Properties predicted by machine learning for materials that may not exist.

PdGe contact on diamond(001) / ML-DFT (r2SCAN) / interface energy E_int 4.37 J m⁻²
Nb3Se4 contact on Si(110) / ML-DFT (r2SCAN) / interface energy E_int 1.00 J m⁻²